Machine-learning estimates, not calculations

When I4/mcm Hf2Ge(112) on C2/m Nb6C5(11-1) is calculated with ML-predicted r2SCAN+rVV10, the work of separation is 4.03 J/m². When In(101) on V-ended SrVO3(001) (cubic perovskite structure) is calculated with ML-predicted r2SCAN+rVV10 (remark: this method has passed no lab check, and failed one on pairs that react), the work of separation is 0.8 J/m². When P-3m1 CaMg2Sb2(0001) on R3m InSe(0001) is calculated with ML-predicted r2SCAN+rVV10, the work of separation is 0.32 J/m². We ran ML-predicted r2SCAN+rVV10 on cubic zirconia (111)/tetragonal zinc germanium arsenide (110) and found that its work of separation is 0.56 J/m². We ran ML-predicted r2SCAN+rVV10 on P-3m1 Ho2O2Se(01-11) on R-3m Bi2GeTe4(0001) and found that its work of separation is 0.29 J/m². We ran ML-predicted r2SCAN+rVV10 on α-Ti3AlC2 (0001)/hexagonal samarium (0001) and found that its work of separation is 2.91 J/m². We ran ML-predicted r2SCAN+rVV10 on Fd-3m LiGa(111) on P63/mmc ZrNi3(10-10) and found that its work of separation is 2.3 J/m². We ran ML-predicted r2SCAN+rVV10 on cubic MgAu (111)/orthorhombic CaAg (010) and found that its work of separation is 1.84 J/m². We ran ML-predicted r2SCAN+rVV10 on Cmcm Hf3AlN(010) on I-42d CuInSe2(101) (remark: this method failed a lab check: work of separation) and found that its work of separation is 3.07 J/m². We ran ML-predicted r2SCAN+rVV10 on hexagonal Mo2GaC (0001)/trigonal tin diselenide (0001) (remark: this method failed a lab check: work of separation) and found that its work of separation is 3.48 J/m². We ran ML-predicted r2SCAN+rVV10 on hexagonal cadmium sulfide (0001)A/rhombohedral molybdenum disulfide (0001) and found that its work of separation is 0.3 J/m². We ran ML-predicted r2SCAN+rVV10 on P21/m Pt6Si5(001) on Fm-3m Cu(100) and found that its work of separation is 3.25 J/m². When Cmcm InI(010) on P42/mnm ZnSb2O6(100) is calculated with ML-predicted r2SCAN+rVV10, the work of separation is 0.6 J/m². We ran ML-predicted r2SCAN+rVV10 on hexagonal Zr5Ge3 (10-10)/monoclinic scandium tantalate (010) (remark: this method failed a lab check: work of separation) and found that its work of separation is 1.82 J/m². We ran ML-predicted r2SCAN+rVV10 on rhombohedral Ti5Al2C3 (0001)/cubic YMg (100) and found that its work of separation is 2.57 J/m². We ran ML-predicted r2SCAN+rVV10 on orthorhombic strontium pyroniobate (010)/cubic silver oxide (110) and found that its work of separation is 1.02 J/m². When orthorhombic iron carbide (110)/cubic ruthenium aluminide (110) is calculated with ML-predicted r2SCAN+rVV10, the work of separation is 3.86 J/m². When orthorhombic titanium digermanide (111)/hexagonal SrAs (10-10) is calculated with ML-predicted r2SCAN+rVV10 (remark: this method failed a lab check: work of separation), the work of separation is 1.48 J/m². We ran ML-predicted r2SCAN+rVV10 on scandium (0001) bonded to diniobium carbide (01−11) (remark: this method has passed no lab check, and failed one on pairs that react) and found that its work of separation is 3.49 J/m². When bcc chromium (100)/hexagonal molybdenum diselenide (0001) is calculated with ML-predicted r2SCAN+rVV10 (remark: this method failed a lab check: work of separation), the work of separation is 1.16 J/m². When orthorhombic copper monotelluride (001)/hexagonal niobium diboride (0001) is calculated with ML-predicted r2SCAN+rVV10, the work of separation is 2.07 J/m². We ran ML-predicted r2SCAN+rVV10 on Fm-3m TaC(100) on P63/mmc Mg(10-10) and found that its work of separation is 1.55 J/m². We ran ML-predicted r2SCAN+rVV10 on cubic ZrIr3 (100)/tetragonal CZTSe (001) (remark: this method failed a lab check: work of separation) and found that its work of separation is 2.96 J/m². When hexagonal tantalum diboride (10-11)/rhombohedral nickel carbide (01-12) is calculated with ML-predicted r2SCAN+rVV10, the work of separation is 3.94 J/m². When Ni(111) on HfSi2(101) (C49 structure) is calculated with ML-predicted r2SCAN+rVV10 (remark: this method has passed no lab check, and failed one on pairs that react), the work of separation is 4.06 J/m². We ran ML-predicted r2SCAN+rVV10 on Pmmn TaNi3(001) on Fm-3m Pt(111) and found that its work of separation is 4.67 J/m². We ran ML-predicted r2SCAN+rVV10 on P-6m2 TaN(11-20) on Pnma NiSi(001) and found that its work of separation is 3.93 J/m². When tetragonal Mn2Au (001)/orthorhombic antiperovskite Ba3GeO (010) is calculated with ML-predicted r2SCAN+rVV10 (remark: this method failed a lab check: work of separation), the work of separation is 1.12 J/m². We ran ML-predicted r2SCAN+rVV10 on cubic YMg (110)/rhombohedral LaCuO2 (11-20) (remark: this method failed a lab check: work of separation) and found that its work of separation is 1.47 J/m². When bcc sodium (100)/MAX-phase Ti2GaN (0001) is calculated with ML-predicted r2SCAN+rVV10, the work of separation is 1.44 J/m². We ran ML-predicted r2SCAN+rVV10 on P-6m2 TaN(11-20) on Cmcm CrB(021) and found that its work of separation is 5.65 J/m². We ran ML-predicted r2SCAN+rVV10 on Fm-3m Ni(111) on Cmcm Zr3AlN(001) and found that its work of separation is 4.02 J/m².